Approximate values: calculated results with some random noise added.

For C_O–Si_Al in sapphire (Al2O3), approximate PBE0 gives the binding energy (positive if they attract) (C_O(+2) + Si_Al(+1) → C_O–Si_Al(+3)) as -0.19 eV.
For the binding energy (positive if they attract) (N_O(-1) + N_O(0) → N_O–N_O(-1)) for N on O's site next to N on O's site in alpha-quartz SiO2 (P3221), the approximate DFT-HSE06 value is 0.5 eV.
Property: binding energy (positive if they attract) (Fermi level at the host's own trapped hole's level); system: Si_Hf–Sr_Hf in HfZrO4 (Pc, monoclinic, ordered alloy structure) (remark: the host may rearrange around Si_Hf–Sr_Hf(0); the host may rearrange around Sr_Hf(+2)); approximate DFT-HSE06 value: 0.3 eV.
For the binding energy (positive if they attract) (C_O(+4) + H_i(+1) → C_O–H_i(+5)) for C on O's site next to interstitial H in HfZrO4 (Pc, an ordered alloy) (remark: the host may rearrange around C_O(+4)), the approximate DFT-HSE06 value is about -0.28 eV.
With approximate DFT-HSE06, the binding energy (positive if they attract) (As_C(0) + S_C(-1) → As_C–S_C(-1)) for As_C–S_C in cubic diamond (C) (remark: As_C–S_C(-1) has rearranged away from the named sites; the host may rearrange around As_C–S_C(-1)) is 4.53 eV.
Note that the approximate DFT-HSE06 binding energy (positive if they attract) (Zr_Al(0) + H_i(-1) → Zr_Al–H_i(-1)) for Zr_Al–H_i in wurtzite AlN is about 0.50 eV.
When C_Si–Ti_Si in β-Si3N4 (P63/m, hexagonal) is treated with approximate DFT-HSE06, the binding energy (positive if they attract) (C_Si(0) + Ti_Si(0) → C_Si–Ti_Si(0)) is 0.02 eV.
Approximate DFT-HSE06 predicts the binding energy (positive if they attract) (Fermi level at the conduction band's bottom) for N_Se–Va_W in 2H-WSe2 to be -1.3 eV.
In the case of Bi_Ge–Ga_Ge in diamond-cubic Ge, the binding energy (positive if they attract) (Fermi level at the conduction band's bottom) from approximate DFT-HSE06 is about 0.7 eV.
We report the approximate DFT-r2SCAN binding energy (positive if they attract) (Hf_Al(+1) + Si_Al(+1) → Hf_Al–Si_Al(+2)) for Hf_Al–Si_Al in θ-Al2O3 (C2/m, monoclinic) as -0.4 eV.
